Estimated by a model fitted to DFT

## face-centered cubic gold (111)/body-centered cubic potassium (111) stack
ML-predicted r²SCAN+rVV10 results
work of separation: 1.4 J/m²

## hexagonal tungsten carbide (10-10)/L12 ScRh3 (100) stack
ML-predicted r²SCAN+rVV10 results
work of separation: 5 J/m²

## I4/mmm TaNi2(112) on Fm-3m ScAs(100)
ML-predicted r²SCAN+rVV10 results
work of separation: 2.5 J/m²

## tetragonal Ga2AsP (112) [zincblende (110)]/orthorhombic calcium titanate (100) stack
ML-predicted r²SCAN+rVV10 results
work of separation: 1.3 J/m²

## hexagonal close-packed lutetium (10-11)/hexagonal hafnium diboride (10-11) stack
ML-predicted r²SCAN+rVV10 results
work of separation: 3.3 J/m²

## cubic cobalt aluminide (100)/indium monoselenide (0001) [P-6m2] stack
ML-predicted r²SCAN+rVV10 results
remark: this method failed a lab check: work of separation
work of separation: 2.1 J/m²

## iridium (001)/scheelite-type strontium molybdate (001)
ML-predicted r²SCAN+rVV10 results
remark: this method failed a lab check: a work of adhesion's change between two substrates
work of separation: 0.9 J/m²

## cubic LaMg2 (100)/CsCl-type HoMg (100) stack
ML-predicted r²SCAN+rVV10 results
work of separation: 1.9 J/m²

## tetragonal barium ditelluride (101)/cubic barium telluride (100) stack
ML-predicted r²SCAN+rVV10 results
work of separation: 0.5 J/m²

## Pm-3m ScPt3(100) on F-43m AlAs(110)
ML-predicted r²SCAN+rVV10 results
remark: this method failed a lab check: work of separation
work of separation: 2.6 J/m²

## hexagonal tungsten diboride (0001)/rhombohedral Ga3PO7 (11-20) stack
ML-predicted r²SCAN+rVV10 results
remark: this method failed a lab check: work of separation
work of separation: 3.3 J/m²

## stannite-type silver zinc tin sulfide (001)/orthorhombic InGaN2 (010) [wurtzite (10-10)] stack
ML-predicted r²SCAN+rVV10 results
work of separation: 1 J/m²

## Fm-3m Al(100) on Pm-3m VRh3(111)
ML-predicted r²SCAN+rVV10 results
work of separation: 4.3 J/m²

## hexagonal Pt2Ge (10-10)/face-centered cubic lead (110) stack
ML-predicted r²SCAN+rVV10 results
work of separation: 2 J/m²

## cubic CoGa (110)/cubic SiC2N4 (110) stack
ML-predicted r²SCAN+rVV10 results
remark: this method failed a lab check: work of separation
work of separation: 0.4 J/m²

## hexagonal technetium (10-10)/cubic lanthanum antimonide (100) stack
ML-predicted r²SCAN+rVV10 results
work of separation: 2.3 J/m²